Estimated by a model fitted to DFT

Bi on C's site next to Sc on Si's site in 4H-SiC (space group P63mc) was studied in estimated HSE06, where its pair binding energy at total charge +2 equals 1.41 eV.